Estimates, from a fitted model

- GaCrO$_3$ [R-3c]: ML-estimated stiffness coefficient C11 ~ 359 gigapascals
ClPtS2La (Pnma) features an ML-estimated band gap of 1.8 eV.
BaSe$_2$O$_7$ — ML-estimated formation enthalpy: -1.35 eV/at.
This thesis concerns MoFeVS$_7$, which has an ML-estimated highest phonon frequency of 500 cm^-1.
Answer: the room-temperature ML-estimated ε_∞ of Ga$_2$AlN$_3$ is 4.3.
The ML-estimated band-gap energy of SnCu2GeSe4 [P31] is 0.98 eV (room temperature).
Zn2BH8C4F2O3 sample notes — ML-estimated volume per atom should be 7.89 Å^3.
Specification: ML-estimated band gap of NiLaCaSe$_4$, 1.57 electron volts
The standard ML-estimated band-gap energy of MgC$_4$N$_6$ is 6.15 eV.
ML-estimated average atomic volume of CdSiAg$_2$O$_4$ at 300 K: 13.5 Å³/atom
ScCd$_2$ [Fd-3m]? ML-estimated melting point is 1300 K.
Bear in mind that Tl$_8$Te$_3$Br$_{18}$Cl$_6$ has an ML-estimated band gap of 2.1 electronvolts.
ML-estimated high-frequency dielectric constant [PF3] = 1.55
One useful number: Sn$_3$AgK$_3$S$_8$ has an ML-estimated band gap E_g of 2.3 eV.
Short answer: ML-estimated refractive index n of LiFeVHO5 is 1.97.
Subject: PdCdCsF$_7$ ML-estimated energy of formation
Hi, the value is -2.08 eV/atom.